## rhombohedral PtTe(0001) on orthorhombic Bi₂TeO₆(010)
ML-r2SCAN+rVV10 with HSE06 band edges results
remark: this method failed a lab check
electron barrier: 0.51 eV

## cubic TaC(100) on trigonal BaMg₂Bi₂(0001)
ML-r2SCAN+rVV10 with HSE06 band edges results
remark: this method failed a lab check
electron barrier: 0.46 eV

## fcc Ag(111) on orthorhombic InGaN₂(010) [wurtzite (10-10)]
ML-r2SCAN+rVV10 with HSE06 band edges results
remark: this method failed a lab check
electron barrier: 0.35 eV

## CsCl-type ThTe(110) on trigonal SrSb₂O₆(10-11)
ML-r2SCAN+rVV10 with HSE06 band edges results
remark: this method failed a lab check
electron barrier: 0.20 eV

## rock-salt ErAs(100) on cubic BeSe(100)
ML-r2SCAN+rVV10 with HSE06 band edges results
remark: this method failed a lab check; 4f levels left out
electron barrier: 2.14 eV

## fcc Ag(100) on orthorhombic FeP₂(010), lattice match 3
ML-r2SCAN+rVV10 with HSE06 band edges results
remark: this method failed a lab check
electron barrier: 0.40 eV

## fcc Pt(111) on rhombohedral LaAlO₃(10-14)
ML-r2SCAN+rVV10 with HSE06 band edges results
remark: this method failed a lab check
electron barrier: 2.29 eV

## fcc Cu(111) on β-ZrMo₂O₈(001), lattice match 2
ML-r2SCAN+rVV10 with HSE06 band edges results
remark: this method failed a lab check
electron barrier: 0.38 eV

## tetragonal NbP(101) on orthorhombic In₄Se₃(010)
ML-r2SCAN+rVV10 with HSE06 band edges results
remark: this method failed a lab check
electron barrier: 0.17 eV

## cubic ScSb(100) on rhombohedral RbLaSe₂(0001)
ML-r2SCAN+rVV10 with HSE06 band edges results
remark: this method failed a lab check
electron barrier: 2.77 eV

## tetragonal YSi₂(103) on tetragonal Ba₂PbO₄(001)
ML-r2SCAN+rVV10 with HSE06 band edges results
remark: this method failed a lab check
electron barrier: -0.18 eV

## cubic MgPd(111) on tetragonal SnO(001)
ML-r2SCAN+rVV10 with HSE06 band edges results
remark: this method failed a lab check
electron barrier: -0.14 eV